Task: estimate the ML-DFT (r2SCAN) result for CeZn₂Ge₂ (I4/mmm, tetragonal).
Answer: states at the Fermi level 0.396 per eV per atom